Machine-learning estimates, not calculations

We ran ML-r²SCAN+rVV10 on LaAlO3 (110) [Pm-3m] deposited on KZnF3 (100) [Pm-3m] and found that its work of separation W_sep is 1.37 J/m2.